Output of a DFT surrogate for real and hypothetical materials

We ran ML-BEEF-vdW, on RPBE's structures on NiIr$_{3}$B$_{3}$(01$\bar{1}$2) (R$\bar{3}$) and found that its ΔE$_{ads}$ of H* (DFT, BEEF-vdW) is -0.4 eV.
We ran an ML model of the study of adsorption in HSE06 (starting from r2SCAN's structures) on Pt$_{2}$Ir$_{2}$Ge(0001) (P$\bar{3}$m1) and found that its S adsorption energy (HSE06) is -0.7 eV.
When La$_{2}$Pt$_{3}$Zn(012) (Fmmm) is calculated with ML-BEEF-vdW, on RPBE's structures, the ΔE$_{ads}$ of Cl* (DFT, BEEF-vdW) is -2.2 eV.
We ran ML-r2SCAN meta-GGA on Pr$_{4}$ZnSi$_{3}$(001) (Pmm2) and found that its ΔE_F* (r2SCAN) is -2.7 eV.
We ran ML-RPBE on the (100) surface of LuAlO3 (C2/m) and found that its *CH$_{3}$ adsorption energy ΔE from RPBE is 2.5 eV.
We ran ML-RPBE on Sc$_{6}$Ti$_{3}$Cr$_{6}$Mo$_{4}$C$_{16}$(210) (Fm$\bar{3}$) and found that its RPBE adsorption energy of C is 1.3 eV.
We ran an ML model of the study of adsorption in HSE06 (starting from r2SCAN's structures) on Pa$_{2}$Np$_{2}$S$_{7}$(20$\bar{3}$) (Cm) and found that its H adsorption energy (HSE06) is -0.3 eV.
When MgNiB$_{4}$(010) (Cmmm) is calculated with ML-RPBE, the RPBE adsorption energy of Cl is -1.5 eV.
We ran ML-RPBE on AlMoCo$_{2}$Si$_{2}$(112) (P2$_{1}$/m) and found that its RPBE adsorption energy of N is -0.7 eV.
When CoRhBi$_{4}$(110) (P$\bar{1}$) is calculated with an ML model of the study of adsorption in HSE06 (starting from r2SCAN+rVV10's structures), the energy of adsorption of HCOO from the Heyd–Scuseria–Ernzerhof (HSE06) functional is -1.0 eV.
When VCr$_{3}$(111) (Pm$\bar{3}$m) is calculated with ML-r2SCAN meta-GGA, the H$_{2}$O adsorption energy (r2SCAN) is -0.8 eV.
When CaMg$_{2}$Al$_{9}$(01$\bar{1}$2) (R$\bar{3}$m) is calculated with ML-RPBE, the *CO adsorption energy ΔE from RPBE is -0.6 eV.
When Zr$_{2}$Nb$_{2}$C$_{3}$(31$\bar{1}$) (C2/m) is calculated with ML-RPBE, the RPBE adsorption energy of O is -2.2 eV.
We ran ML-r2SCAN meta-GGA on HfTa$_{2}$N(001) (P4/nmm) and found that its ΔE_H* (r2SCAN) is 0.1 eV.
We ran ML-RPBE on the (010) surface of Ca3Zn3Al2 (Cmcm) and found that its RPBE adsorption energy of Cl is -2.4 eV.
When the (110) surface of LiGaTe2 (I-42d) is calculated with ML-RPBE, the RPBE adsorption energy of O is 1.2 eV.
We ran an ML model of the study of adsorption in HSE06+D4 (starting from r2SCAN's structures) on Hf$_{3}$RbN$_{4}$(100) (Pm$\bar{3}$m) and found that its S adsorption energy (HSE06+D4) is -2.0 eV.
We ran an ML model of the study of adsorption in HSE06+D4 (starting from r2SCAN's structures) on Hg$_{4}$GeS$_{6}$(021) (Cc) and found that its CO adsorption energy (HSE06+D4) is -0.3 eV.
We ran ML-RPBE on UAu$_{2}$Si$_{2}$(001) (I4/mmm) and found that its *CO adsorption energy ΔE from RPBE is -0.5 eV.
We ran ML-RPBE on Zr$_{2}$GaSb$_{3}$(001) (P$\bar{4}$m2) and found that its RPBE adsorption energy of N is 0.3 eV.
When Cu$_{5}$Ga$_{2}$Al(112) (I4/mmm) is calculated with ML-r2SCAN meta-GGA, the ΔE_O* (r2SCAN) is -0.2 eV.
We ran ML-RPBE on the (112) surface of CeNiRhP2 (P4/nmm) and found that its *CO adsorption energy ΔE from RPBE is -1.2 eV.
When MgNi$_{28}$In$_{8}$Ga$_{3}$N$_{8}$(001) (Pm) is calculated with ML-RPBE, the *OH adsorption energy ΔE from RPBE is -0.2 eV.
We ran ML-RPBE on Ti$_{3}$Co$_{8}$W(015) (Amm2) and found that its RPBE adsorption energy of H is -0.8 eV.